ML-HSE06 predicts that Hg3ZrF8 [Pm-3m, no. 221] has a predicted energy gap of 2.39 eV.

ML-HSE06 predicts that Sr4La2TiVAs2N9 [Cmc2_1, no. 36] has a predicted energy gap of 1.42 eV.

ML-HSE06 predicts that La4SbTeS2 [Imma, no. 74] has a predicted energy gap of 0.00 eV.

ML-HSE06 gives Be3CoSe4 [P4_2/mmc, no. 131] a predicted energy gap of 2.54 eV.

ML-HSE06 gives BaCeMgAsO6 [F-43m, no. 216] a predicted energy gap of 3.61 eV.

ML-HSE06 predicts that C5H9N2NaO6 [P-1] has a predicted energy gap of 4.07 eV.

ML-HSEsol gives MgBe10C4N2 [R-3m, no. 166] a predicted energy gap of 2.41 eV.

ML-HSE06 predicts that Na3TcO5 [P3_121, no. 152] has a predicted energy gap of 3.14 eV.

ML-HSE06 gives Tl2Cd2O5 [Cmc2_1, no. 36] a predicted energy gap of 0.64 eV.

ML-HSEsol gives Cs2ZrO3 [Cmcm] a predicted energy gap of 5.30 eV.

ML-HSE06 gives Zn4Cd6Hg2Te3S9 [C2, no. 5] a predicted energy gap of 1.64 eV.

ML-DD-r2SCANH with spin-orbit coupling gives Al13Cu3As6Se12 [Pm, no. 6] a predicted energy gap of 2.08 eV.

ML-HSE06 gives Li2TlGaSe4 [I-4, no. 82] a predicted energy gap of 2.18 eV.

ML-HSE06 gives Ti2PtN [Cmcm, no. 63] a predicted energy gap of 0.00 eV.

ML-GW (G0W0 from HSE06) gives CdHg2Se3 [Cc] a predicted energy gap of 0.50 eV.

ML-HSE06 gives Tl3AgI6 [P2_1/c, no. 14] a predicted energy gap of 1.40 eV.

ML-HSE06 predicts that Cd2SO5 [C2/c, no. 15] has a predicted energy gap of 3.80 eV.

ML-HSE06 gives TaAl [P2_13, no. 198] a predicted energy gap of 0.00 eV.

ML-HSE06 gives BiCu2F8 [I422, no. 97] a predicted energy gap of 0.00 eV.

ML-HSE06 gives Li2ZnHfO4 [Pmn2_1, no. 31] a predicted energy gap of 5.33 eV.

ML-HSE06 predicts that WTiS4 [P-3m1] has a predicted energy gap of 0.06 eV.

ML-HSE06 predicts that Be21Hg3Po8Te16 [P-1, no. 2] has a predicted energy gap of 1.74 eV.

ML-HSE06 predicts that TiV4W3S14 [R3, no. 146] has a predicted energy gap of 0.70 eV.

ML-HSE06 predicts that CaScNbCr2O9 [P4/mmm, no. 123] has a predicted energy gap of 1.41 eV.